Within ML-r2SCAN, BaScZnO₂(010) (Cmcm) is found to have an energy of chlorine adsorption with the regularized-restored SCAN (r²SCAN) functional of -2.8 eV. Within ML-r2SCAN, amorphous Ti₀.₅₇Co₀.₄₃ (remark: a learned potential made the glass; the modulus is about 15% above a fully relaxed glass's) is found to have a modulus of elasticity in tension of 116 GPa. CdCN₂ (01-12)/Y₆WO₁₂ (10-11) was studied in ML-r²SCAN+rVV10 with HSE06 band edges, where its valence band discontinuity ΔE_v (positive if higher in CdCN₂) equals 1.7 eV. K₄Zn₂Sb₂P₂AuO₁₆ (P-31c) was studied in ML-r2SCAN, where its compression modulus equals 65 GPa. Within ML-r2SCAN, the (10-12) surface of Ca2Ac7Si15IrOs7 (P-3m1) is found to have a surface energy σ of 1.3 J/m^2. Within ML-r²SCAN+rVV10, TaIrS4 (Pmn21) is found to have an electron band mass of 1.1 m_e. Within ML-r²SCAN+rVV10, R-3m Ca2PI(0001) on R-3m BaTiF6(10-10) (remark: this method failed a lab check) is found to have a work of interfacial separation of 0.2 J/m^2. MgAl2SiN4 (Pc) was studied in ML-DD-r²SCANH, where its estimated band gap E_g equals 6.6 eV. Sc₅B₁₂(11-26) (R-3m) was studied in ML-r2SCAN, where its work function φ equals 3.9 eV. Within ML-r2SCAN, (NH₄)₂Rb₃Al₄TaF₂₂ (P1) is found to have an ε_∞ (r2SCAN) of 1.9. Within ML-r²SCAN+rVV10, CrWO₆ (P-1) is found to have an enthalpy of formation of -2.0 eV/atom. Within ML-r2SCAN, a ZrGa₂ contact on InP (110) is found to have an energy per unit interface area of 0.6 J/m^2.